crystal & method & remark & result \\
\hline
junction between In₀.₈₁₂₅Ga₀.₁₈₇₅As and In₀.₄₃₇₅Al₀.₅₆₂₅As₀.₃₇₅Sb₀.₆₂₅, (001) orientation, at the in-plane lattice constant of InP & ML-HSE06 + SOC & this method failed a lab check & conduction band offset of In₀.₄₃₇₅Al₀.₅₆₂₅As₀.₃₇₅Sb₀.₆₂₅ with respect to In₀.₈₁₂₅Ga₀.₁₈₇₅As 1.03 eV \\
junction between In₀.₂₅Ga₀.₇₅As₀.₇₅Sb₀.₂₅ and Zn₀.₈₁₂₅Cd₀.₁₈₇₅Te, (001) orientation, at the in-plane lattice constant of GaSb & ML-HSE06 + SOC & this method failed a lab check & conduction band offset of Zn₀.₈₁₂₅Cd₀.₁₈₇₅Te with respect to In₀.₂₅Ga₀.₇₅As₀.₇₅Sb₀.₂₅ 1.21 eV \\
junction between Hg₀.₃₇₅Zn₀.₆₂₅Se and In₀.₁₈₇₅Al₀.₈₁₂₅P₀.₂₅Sb₀.₇₅, (001) orientation, at the in-plane lattice constant of GaSb & ML-HSE06 + SOC & this method failed a lab check & conduction band offset of In₀.₁₈₇₅Al₀.₈₁₂₅P₀.₂₅Sb₀.₇₅ with respect to Hg₀.₃₇₅Zn₀.₆₂₅Se 1.13 eV \\
junction between In₀.₆₈₇₅Ga₀.₃₁₂₅As and In₀.₄₃₇₅Al₀.₁₈₇₅Ga₀.₃₇₅As₀.₉₃₇₅Sb₀.₀₆₂₅, (001) orientation, at the in-plane lattice constant of GaAs₀.₂₅₈Sb₀.₇₄₂ & ML-HSE06 + SOC & this method failed a lab check & conduction band offset of In₀.₄₃₇₅Al₀.₁₈₇₅Ga₀.₃₇₅As₀.₉₃₇₅Sb₀.₀₆₂₅ with respect to In₀.₆₈₇₅Ga₀.₃₁₂₅As 0.28 eV \\